Surrogate-model predictions

rutile GeO$_2$, substitutional titanium on the germanium site next to substitutional carbon on the oxygen site
functional: estimated HSE
binding energy (positive if they attract) (between neutral defects): -0.24 eV

4H-SiC [P63mc], interstitial Cr next to interstitial H
functional: ML-predicted HSE
binding energy (positive if they attract) (Cr_i(+1) + H_i(-1) → Cr_i–H_i(0)): 1.54 eV